Predictions of a model fitted to DFT for possibly hypothetical materials (not first-principles results):

compound, symmetry, functional, elastic stiffness constant C12 [GPa]
Ba4HgAu2O8, R-3, ML-DFT-r2SCAN, 60
Al2In2Se3O3, R3m, ML-r2SCAN+rVV10, 61
Zn2Cr3Ge10Pt2, Pmmm, ML-DFT-r2SCAN, 61
Fr2Cs2SnPtSe2S2, Immm, ML-r2SCAN+rVV10, 14
VON, P1, ML-DFT-r2SCAN, 142
antiperovskite Fe3ZnN, -, ML-DFT-r2SCAN, 116
Ba2MgSbAs, Cmc21, ML-r2SCAN+rVV10, 24
Sr4GeP4, P42/nmc, ML-r2SCAN+rVV10, 35
SrYCdS4, P-1, ML-DFT-r2SCAN, 32
MgGa2Te4, I-42m, ML-r2SCAN+rVV10, 28
GdSn2, I41/amd, ML-DFT-r2SCAN, 48
Y2Rh4Pt2B, Cmmm, ML-DFT-r2SCAN, 131
Hf7ScTa3NbN9, P21/m, ML-DFT-r2SCAN, 153
AgAu6Zn5, Cmmm, ML-DFT-r2SCAN, 100
Mo4PdAu3C2, P-3m1, ML-DFT-r2SCAN, 154
Mo4Pd13, C2/m, ML-DFT-r2SCAN, 181
BiLaO3, Pnma, ML-DFT-r2SCAN, 70
Zr2FeAl3, R-3m, ML-DFT-r2SCAN, 61
Lu2FePtRh, P-3m1, ML-r2SCAN+rVV10, 106
MgGaRh4Zn2, P2/c, ML-DFT-r2SCAN, 120
Be3Mo2N, P-3m1, ML-DFT-r2SCAN, 144
Rb2AgTaSe4, P63/mmc, ML-r2SCAN+rVV10, 12
Sr8CrB16Ir7Ru8, I-4m2, ML-DFT-r2SCAN, 91
Li4Fe2GeMo3O16, P21/m, ML-r2SCAN+U, 50